Calculated results with some random noise added

zinc-blende GaP, Zn on Ga's site next to a vacancy of P | approximate HSE06 (remark: v_P can rearrange into a lower defect) | binding energy (positive if they attract) (Zn_Ga(-1) + v_P(-1) → Zn_Ga–v_P(-2)) 0.05 eV
zircon (ZrSiO4), F substituting for O paired with an O vacancy | approximate HSE06 | energy released by the reaction F_O(+1) + v_O(+2) → F_O–v_O(+3) 0.47 eV
silicon, first-neighbour pair formed by In occupying one Si site and the As-on-Si substitution | approximate HSE06 | equilibrium binding energy at mid-gap 0.94 eV
Al2O3 (R-3c), vacancy-mediated Mg diffusion, corundum, on Al's site, paired with a vacancy of Al, charge -4 | approximate r2SCAN (remark: 1 of the search's elastic bands or relaxations gave no result, which could hide a lower path; The guest and the vacancy have formal charges of one sign, so they may repel, and be kept together only by the definition) | energy barrier for diffusion (excluding formation) (within the (0 0 1) plane) 2.84 eV
4H-SiC, nearest-neighbor pair of interstitial fluorine and beryllium on the silicon site | approximate HSE06 (remark: the host may rearrange around Be_Si–F_i(+1); Be_Si–F_i can rearrange into a lower defect) | +1/0 level, VBM-referenced 0.22 eV
tetragonal SnO, V_O-V_O complex | approximate HSE06 | binding energy with pair and constituents neutral 0.64 eV
Al, substitutional Zn on the Al sublattice diffusing with a Al vacancy, fcc | approximate r2SCAN | rate-limiting migration barrier (in all three dimensions) 1.12 eV
wurtzite AlN, 1NN complex of B occupying one Al site with substitutional C on the N site | approximate HSE06 | fixed-charge binding energy for B_Al(0) + C_N(-1) → B_Al–C_N(-1) 0.39 eV